Estimates from a network trained on simulations for materials that may not exist (not first-principles results)

When the tetragonal BaCu₂O₂ (001)/γ-Bi₂MoO₆ (110) interface is calculated with ML-r2SCAN+rVV10 (remark: this method failed a lab check), the work of separation per unit area is 1.06 J/m². When the hexagonal Ti₂AlC (0001)/cubic CdS (111)B interface, coincidence cell 2 is calculated with ML-r2SCAN+rVV10 (remark: this method failed a lab check), the work of separation per unit area is 3.81 J/m². We ran ML-r2SCAN+rVV10 on Fm-3m LaMg3(111) on Fm-3m LiCl(100), fit 2 (remark: this method failed a lab check) and found that its work of separation per unit area is 0.37 J/m². We ran ML-r2SCAN+rVV10 on Fm-3m TiN(100) on R-3 MgTiO3(01-12), fit 3 (remark: this method failed a lab check) and found that its work of separation per unit area is 1.51 J/m². When the tetragonal Nb₅Se₄ (110)/tetragonal NiSi₃P₄ (102) interface is calculated with ML-r2SCAN+rVV10 (remark: this method failed a lab check), the work of separation per unit area is 0.99 J/m². When the orthorhombic Pd₃S (110)/cubic SrSe (100) interface is calculated with ML-r2SCAN+rVV10 (remark: this method failed a lab check), the work of separation per unit area is 1.27 J/m². We ran ML-r2SCAN+rVV10 on the monoclinic ScNbO₄ (110)/hexagonal Ti₂AlC (0001) interface (remark: this method failed a lab check) and found that its work of separation per unit area is 3.24 J/m². When Fd-3m LiZn(111) on Im-3m W(110), fit 2 is calculated with ML-r2SCAN+rVV10 (remark: this method failed a lab check), the work of separation per unit area is 2.55 J/m². When the cubic GaN (110)/orthorhombic Bi₂TeO₅ (100) interface is calculated with ML-r2SCAN+rVV10 (remark: this method failed a lab check), the work of separation per unit area is 1.05 J/m². When the CsCl-type ThTe (100)/cubic BAs (110) interface is calculated with ML-r2SCAN+rVV10 (remark: this method failed a lab check), the work of separation per unit area is 2.99 J/m². We ran ML-r2SCAN+rVV10 on the cubic PtAl (100)/kesterite Cu₂ZnSnS₄ (100) interface (remark: this method failed a lab check) and found that its work of separation per unit area is 1.41 J/m². When R3c BiAlO3(11-20) on F-43m SiC(110) is calculated with ML-r2SCAN+rVV10 (remark: this method failed a lab check), the work of separation per unit area is 3.57 J/m². When the orthorhombic CaZrO₃ (010)/hexagonal WC (10-10) interface is calculated with ML-r2SCAN+rVV10 (remark: this method failed a lab check), the work of separation per unit area is 1.68 J/m². When the bcc K (110)/orthorhombic LaInO₃ (100) interface is calculated with ML-r2SCAN+rVV10 (remark: this method failed a lab check), the work of separation per unit area is 0.79 J/m². When the C40 TaGe₂ (10-11)/Sn₅Si₃ (10-10) (P6₃/mcm) interface is calculated with ML-r2SCAN+rVV10 (remark: this method failed a lab check), the work of separation per unit area is 1.84 J/m². When the cubic YMg (110)/monoclinic As₂Te₃ (201) interface, coincidence cell 2 is calculated with ML-r2SCAN+rVV10 (remark: this method failed a lab check), the work of separation per unit area is 2.37 J/m². We ran ML-r2SCAN+rVV10 on the antifluorite K₂S (110)/monoclinic BiVO₄ (010) interface (remark: this method failed a lab check) and found that its work of separation per unit area is 0.79 J/m². We ran ML-r2SCAN+rVV10 on the cubic KBr (100)/PbFCl-type BaHBr (001) interface, coincidence cell 2 (remark: this method failed a lab check) and found that its work of separation per unit area is 0.27 J/m². We ran ML-r2SCAN+rVV10 on the cubic Li₃Sb (111)/fcc Pd (111) interface (remark: this method failed a lab check) and found that its work of separation per unit area is 2.18 J/m². We ran ML-r2SCAN+rVV10 on the orthorhombic RuAs₂ (010)/monoclinic SrBi₂O₄ (100) interface (remark: this method failed a lab check) and found that its work of separation per unit area is 0.35 J/m². We ran ML-r2SCAN+rVV10 on the orthorhombic LaRh (010)/orthorhombic AlInN₂ (100) [wurtzite (11-20)] interface (remark: this method failed a lab check) and found that its work of separation per unit area is 2.27 J/m². We ran ML-r2SCAN+rVV10 on the orthorhombic GeSe (100)/tetragonal CdSnP₂ (110) interface (remark: this method failed a lab check) and found that its work of separation per unit area is 0.48 J/m². When Cmcm Hf3AlN(001) on P63mc MoN(10-10), fit 3 is calculated with ML-r2SCAN+rVV10 (remark: this method failed a lab check), the work of separation per unit area is 4.00 J/m². When the hexagonal Na₃As (0001)/orthorhombic W₂C (010) interface is calculated with ML-r2SCAN+rVV10 (remark: this method failed a lab check), the work of separation per unit area is 1.73 J/m².